These calculated values have been blurred a little, so none is exact

## SiC, W atom at an interstitial site carrying total charge 0, 4H
approximate HSE06 results
migration barrier (within the (0 0 1) plane): 3.21 eV

## TiO2 (I41/amd), S_i^+2, anatase
approximate r2SCAN results
activation energy for migration (in all three dimensions): 1.04 eV

## ZrSiO4 (I41/amd), Au in interstitial configuration in the +1 charge state, zircon-type
approximate HSE06 results
activation energy for migration (along [0 0 1]): 0.74 eV